# Estimates from a network trained on simulations for real and hypothetical materials (not first-principles results)

Calculations on the neutral Rh vacancy (V_Rh) in Bi2Rh2Sr (#11) (in the rhodium-rich limit) with ML-r2SCAN meta-GGA yield a defect formation energy without geometry optimisation of 0.59 eV.